Predictions of a model fitted to DFT for possibly hypothetical materials (not simulated directly)

CsDyS$_2$ [R$\bar{3}$m, No. 166] | ML-r²SCAN+rVV10 and r²SCAN | hole polaron effective mass 1.44 mₑ